ML estimates for known or invented materials (not first-principles results)

amorphous Se<sub>54</sub>Te<sub>41</sub>Ge<sub>5</sub> was studied in ML-r2SCAN (remark: a learned potential made the glass), where its static relative permittivity equals 20.1.
FrTaSiS5 (space group Fddd) was studied in ML-r²SCAN+rVV10 (remark: without LO-TO splitting), where its highest Γ-point phonon frequency equals 580 cm^-1.
Within ML-r²SCAN+rVV10, Ac<sub>5</sub>Sb<sub>4</sub>F<sub>3</sub> (space group C2) is found to have a hole eff. mass of 0.70 m_0.
Rb3Sr4Y4Bi3Se16 (space group P-1) was studied in ML-r²SCAN+rVV10 (remark: without LO-TO splitting), where its highest Γ-point phonon frequency equals 207 cm^-1.